Estimates for ideal, clean interfaces

When Pm-3m VTc(100) on Im-3m Fe(110) is calculated with ML-predicted r2SCAN+rVV10, the interfacial work of separation is 5.31 J m⁻².

We ran ML-predicted r2SCAN+rVV10 on V3Sb (110) with a pentatungsten trisilicide (110) overlayer and found that its interfacial work of separation is 5.67 J m⁻².

When Fm-3m VN(100) on I4/mcm Ta2Ni(101) is calculated with ML-predicted r2SCAN+rVV10, the interfacial work of separation is 3.19 J m⁻².

We ran ML-predicted r2SCAN+rVV10 on tantalum nitride (10-11) (P-62m) with a Hf5Al3N (10-10) overlayer and found that its interfacial work of separation is 3.24 J m⁻².

We ran ML-predicted r2SCAN+rVV10 on potassium nitrate (11-20) with a copper dialuminide (110) overlayer (remark: this method failed a lab check: work of separation) and found that its interfacial work of separation is 1.22 J m⁻².

We ran ML-predicted r2SCAN+rVV10 on scandium disilicate (110) with a Hf5Al3N (10-11) overlayer (remark: this method failed a lab check: work of separation) and found that its interfacial work of separation is 1.5 J m⁻².

We ran ML-predicted r2SCAN+rVV10 on YGa2 (11-20) with a Nb5Te4 (100) overlayer and found that its interfacial work of separation is 0.97 J m⁻².

We ran ML-predicted r2SCAN+rVV10 on Pm-3m LaPd3(110) on P63/mcm Zr5Si3(10-11) and found that its interfacial work of separation is 3.65 J m⁻².

When cuprous oxide (110) with an iron platinum (101) overlayer is calculated with ML-predicted r2SCAN+rVV10 (remark: this method failed a lab check: work of separation), the interfacial work of separation is 2.12 J m⁻².

When MgB9N (0001) with a ZrRh3 (111) overlayer is calculated with ML-predicted r2SCAN+rVV10 (remark: this method failed a lab check: work of separation), the interfacial work of separation is 5.42 J m⁻².

When Mo3B2 (100) with a nickel antimonide (10-11) overlayer is calculated with ML-predicted r2SCAN+rVV10, the interfacial work of separation is 4.05 J m⁻².

We ran ML-predicted r2SCAN+rVV10 on tungsten monoboride (001) with a vanadium nitride (100) overlayer and found that its interfacial work of separation is 2.65 J m⁻².

We ran ML-predicted r2SCAN+rVV10 on P4/mmm SrNb4O6(001) on Fd-3m Ge(110) (remark: this method failed a lab check: work of separation) and found that its interfacial work of separation is 1.29 J m⁻².

We ran ML-predicted r2SCAN+rVV10 on Ti(0001) on In2O3(11−20) (corundum structure) (remark: this method failed a lab check: a work of adhesion's change between two substrates) and found that its interfacial work of separation is 5.47 J m⁻².

We ran ML-predicted r2SCAN+rVV10 on KHoS2 (10-14) with a NdRhO3 (001) overlayer and found that its interfacial work of separation is 1.08 J m⁻².

We ran ML-predicted r2SCAN+rVV10 on Hf3Te2 (001) with a Ni3Ge (111) overlayer and found that its interfacial work of separation is 0.96 J m⁻².

When a film of lithium (110) on zinc fluoride (110) (rutile structure) is calculated with ML-predicted r2SCAN+rVV10 (remark: this method failed a lab check: a work of adhesion's change between two substrates), the interfacial work of separation is 2.31 J m⁻².

We ran ML-predicted r2SCAN+rVV10 on Pm-3m TiTc(110) on Fm-3m CaF2(110) (remark: this method failed a lab check: work of separation) and found that its interfacial work of separation is 0.65 J m⁻².

When hexagonal molybdenum disulfide (0001) with a rhombohedral gallium oxide (01-12) overlayer is calculated with ML-predicted r2SCAN+rVV10, the interfacial work of separation is 0.45 J m⁻².

We ran ML-predicted r2SCAN+rVV10 on Pnma PdGe(111) on P63mc BeO(10-10) (remark: this method failed a lab check: work of separation) and found that its interfacial work of separation is 0.84 J m⁻².

We ran ML-predicted r2SCAN+rVV10 on a film of strontium (001) on hafnium carbide (110) (rock salt structure) (remark: this method has passed no lab check, and failed one on pairs that react) and found that its interfacial work of separation is 2.44 J m⁻².

We ran ML-predicted r2SCAN+rVV10 on Pnma Co2Si(101) on P42/mnm Ti2N(110) and found that its interfacial work of separation is 5.17 J m⁻².

When yttrium dodecaboride (100) with a chromium tetraboride (101) overlayer is calculated with ML-predicted r2SCAN+rVV10, the interfacial work of separation is 4.12 J m⁻².

We ran ML-predicted r2SCAN+rVV10 on tin telluride (100) with a ruthenium (0001) overlayer (remark: this method failed a lab check: work of separation) and found that its interfacial work of separation is 2.22 J m⁻².